ML estimates for known or invented materials:

Crystal & Space group & System & Functional & Remark & Result \\
\hline
V$_2$Nb$_2$MoO$_8$ & C2/c & - & ML-r2SCAN+U & - & ΔH$_f$ -2.5 eV/atom \\
Pt$_7$Cu deposited on AlN(10$\bar{1}$0) & - & - & ML-r2SCAN with HSE06 band edges & this method failed a lab check & Schottky barrier Φ$_n$ 3.4 eV \\
I41/amd Sn(101) on P63/mmc Ti3SiC2(0001) & - & - & ML-r2SCAN+rVV10 & this method failed a lab check & interface separation energy 3.3 J/m^2 \\
IrCoTe4 & P2/m, no. 10 & - & ML-r2SCAN+rVV10 & - & ΔH$_f$ -0.2 eV/atom \\
LaYMo$_2$N$_6$ & Pbca & - & ML-r²SCAN & - & average electron effective mass 1.7 m0 \\
P-4m2 Ga2AsP(100) [zincblende (110)] on Cmc21 K2S3(100), fit 4 & - & - & ML-r2SCAN+rVV10 & this method failed a lab check & interface separation energy 0.7 J/m^2 \\
(11$\bar{2}$2) BaAl$_6$La$_4$ surface & P$\bar{6}$m2 & - & an ML model of the study of adsorption in HSE06+D4 (starting from r2SCAN's structures) & - & S adsorption energy (HSE06+D4) -3.3 eV \\
Sn solute in Mo at 450 K & - & - & ML-r²SCAN & - & Gibbs energy of GB segregation -0.9 eV \\
V3Si & P42/n & Si and V on each other's sites, charge: 0 & ML-r²SCAN & - & formation energy of a close antisite pair 2.3 eV \\
YIn(BO$_3$)$_2$ & R$\bar{3}$ & - & ML-r²SCAN & - & ion-clamped dielectric constant (r²SCAN) 3.3 \\
CrNi4Pt7 & Amm2 & - & ML-r²SCAN & - & estimated band gap 0.0 eV \\
W$_2$FeSi$_2$ & P4/mbm & - & ML-r²SCAN & - & estimated band gap 0.0 eV \\
HfPd6Pt5 & Immm & (001) surface & ML-r²SCAN & - & E$_{ad}$ of O using r²SCAN 1.1 eV \\
Sb$_{0.82}$Ge$_{0.18}$ glass & - & - & ML-r2SCAN+D3 & a learned potential made the glass & formation energy 0.0 eV/atom \\
La$_4$CuAu$_2$ & C2 & - & ML-r²SCAN & - & ΔH$_f$ -0.5 eV/atom \\
(101) Na$_2$HgCd$_2$Te$_4$ surface & P1 & from the bulk band edges & ML-r2SCAN+rVV10 & - & E$_{vac}$ − E$_{VBM}$ 5.1 eV \\